Formula & Space group & Case & Method & Remark & Result \\
\hline
amorphous As26In4Se70 & - & - & ML-DFT-r2SCAN & a learned potential made the glass & DC dielectric constant 12 \\
V3Co4Ga & P4/mmm, #123 & - & ML-DFT-r2SCAN & - & Drude plasma energy ħΩ_p 2.9 eV \\
SrYAlTe4 & P2/m, #10 & - & ML-r²SCAN, quasi-harmonic to first order & - & mean linear thermal expansion coefficient at room temperature from r2SCAN 12 ppm/°C \\
BaAg2GeSe4 & I222, #23 & nitrogen atom occupying a selenium lattice site, under the most favorable growth conditions for the defect & ML-r²SCAN+rVV10 with HSE06 band edges & further charges may be stable & formation energy (EF = Eg/2) 2.6 eV \\
Mn2In2Rh7N2 & Fm-3m & (111) surface & an ML model of the study of adsorption in HSE06 (starting from r²SCAN's structures) & - & adsorption energy E_ads of O at the HSE06 level 0.4 eV \\
Ni3VSe4 & P-43m, #215 & - & ML-DFT-r2SCAN & - & electrical resistivity at 300 K 73 uOhm cm \\
P-6m2 NbN(10-10) on P63mc GaN(10-10) & - & - & ML-r²SCAN+rVV10 & this method failed a lab check & W_sep 1.3 J/m^2 \\
CsInSb4 & Pnma, #62 & - & ML-DFT-r2SCAN & - & static dielectric constant ε0 15 \\